Learned estimates of DFT results for known or invented materials (not simulated directly)

crystal; symmetry; theory; real part of the dielectric function at 633 nm
Ni10Bi4O3; I4/mmm; ML-r2SCAN+rVV10; -1
Sc4CoO; Imma; ML-r2SCAN meta-GGA; 3